Properties predicted by machine learning for known or invented materials (not first-principles results):

We ran ML-r2SCAN on Mn₄Sc₅Ag₃ (space group P1̄) and found that its spin polarization of the current is 22 %.
We ran ML-r2SCAN+rVV10 on CaZn₄NiHg (space group P4mm) and found that its spin polarization of the current is 18 %.
When Ce₁₁Ir₄Ag₉ (space group Cmmm) is calculated with ML-r2SCAN, the spin polarization of the current is -33 %.
We ran ML-r2SCAN on CaMg₂Ni₉ (space group R3̄m) and found that its spin polarization of the current is 25 %.
We ran ML-r2SCAN on Ta₄Ti₄Co₂MoW (space group P4/mmm) and found that its spin polarization of the current is 1 %.
We ran ML-r2SCAN on Nb6NiAl (space group Pm-3) and found that its spin polarization of the current is -6 %.
We ran ML-r2SCAN on CoNi₂In (space group Pmmm) and found that its spin polarization of the current is 57 %.
We ran ML-r2SCAN on Cu₃MnS₄ (space group I4̄2m) and found that its spin polarization of the current is 94 %.
We ran ML-r2SCAN on Mn₃CoRu₁₂ (space group P4₂mc) and found that its spin polarization of the current is 1 %.
When MnCoNi₁₄ (space group Amm2) is calculated with ML-r2SCAN, the spin polarization of the current is 63 %.
When Zn₇GaRu₁₆ (space group R3̄) is calculated with ML-r2SCAN, the spin polarization of the current is 9 %.
We ran ML-r2SCAN on TiFeCo₅Pd₄ (space group R3̄m) and found that its spin polarization of the current is 41 %.